Surrogate-model predictions (not first-principles results)

Within ML-r2SCAN+rVV10 with HSE06 band edges, Cr at the Ga position in Ga₂CuAsTe₂ in No. 119 (in the growth that favours it most) (remark: further charges may be stable) is found to have a defect formation enthalpy with the Fermi energy at midgap of 1.12 eV.
Cl on O's site in ZrO2 in P42/nmc (in the growth that favours it most) was studied in ML-r2SCAN with HSE06 band edges (remark: further charges may be stable), where its defect formation enthalpy with the Fermi energy at midgap equals 0.87 eV.